ML estimates for materials that may not exist

Calculations on R-3 CaPdF6 (01-12) covered by I4/mmm ZrH2 (101) with ML-r2SCAN+rVV10 with HSE06 band edges (remark: this method failed a lab check) yield a Schottky barrier height for electrons of 1.09 eV.

With ML-r²SCAN, we obtain for the (001) surface of HfNbC (P4/nmm) a surface energy σ of 2.16 J/m².

Calculations on hexagonal ScH2Br3 (P63/mmc, no. 194) with ML-r2SCAN+rVV10 yield a hole eff. mass of 1.52 m_0.

Calculations on the β-Ga2O3 (100)/PdSn interface with ML-r²SCAN yield an interfacial energy σ of 1.48 J/m².